These calculated values have been blurred a little, so none is exact

* monoclinic hafnium oxide [P2₁/c], Si–Ta complex (Si_Hf–Ta_Hf): approximate HSE06 complex binding energy ((Si_Hf-Ta_Hf) (q = 0) formed from Si_Hf (q = 0) + Ta_Hf (q = 0), positive if bound) 0.09 eV
* sphalerite (zinc sulfide), vacancy–H complex (V_Zn–Hᵢ): approximate HSE06 complex binding energy (Fermi level at the conduction band minimum, positive if bound) -0.3 eV
* β-silicon nitride [P6₃/m], Kᵢ diffusion, singly positive: approximate HSE06 migration energy (E_m) parallel to [0 0 1] 0.12 eV
* α-alumina, Si–Zr complex (Si_Al–Zr_Al): approximate HSE06 (remark: some electrons of Si_Al–Zr_Al(-3) may be the host's own; some electrons of Si_Al–Zr_Al(-4) may be the host's own) ε(-4/-3) − E_v 8.13 eV
* alpha-quartz silica [P3₂21], Ga–Sn complex (Ga_Si–Sn_Si): approximate HSE06 complex binding energy ((Ga_Si-Sn_Si) (q = -1) formed from Ga_Si (q = -1) + Sn_Si (q = 0), positive if bound) 0.39 eV
* alpha-quartz germanium dioxide, F–Y complex (F_O–Y_Ge): approximate HSE06 E_c − ε(-2/0) 0.37 eV
* zinc-blende boron nitride [F-43m], vacancy-assisted diffusion of substitutional Si on B sites, doubly negative: approximate r²SCAN ΔE_m for 3D migration 4.29 eV
* β-silicon carbide, Al–B complex (Al_Si–B_C): approximate HSE06 complex binding energy ((Al_Si-B_C) (q = -2) formed from Al_Si (q = -1) + B_C (q = -1), positive if bound) -1.26 eV